Rough figures, taken from calculations and perturbed at random.

When vacancy-mediated fluorine diffusion on the oxygen sublattice in GeO₂ (P4₂/mnm, rutile, q=+3) (remark: The guest and the vacancy have formal charges of one sign, so they may repel, and be kept together only by the definition) is treated with approximate r²SCAN, the migration barrier Em in the [0 0 1] direction is 1.79 eV.
Property: ideal work of separation with unrelaxed surfaces; system: crystalline W₃AlC₄ on amorphous HfO₂, with 4.5 interfacial O atoms per nm² (remark: a learned potential made the glass); approximate r²SCAN value: 3.4 J m-2.
This section concerns Be incorporated on Ga or In sites at the In₀.₂₅Ga₀.₇₅N/GaN(0001) heterojunction interface (2.85×10¹⁴ cm⁻²), whose energy change on moving the impurity from the interior of GaN to the interior of In₀.₂₅Ga₀.₇₅N in approximate HSE is about -0.24 eV.
With the approximate r²SCAN functional, the dopant segregation energy (interface minus Ge bulk) for beryllium substituted for germanium or silicon at the interface of Ge grown on Si(110) (1.59×10¹⁴ cm⁻²) works out to about 0.2 eV.
Within the approximate HSE approximation, the migration barrier in the (0 0 1) plane for Mn migration by the interstitial mechanism in WS2 (P63/mmc, bulk 2H, charge +2, unpaired electrons: 5) takes the value about 1.42 eV.
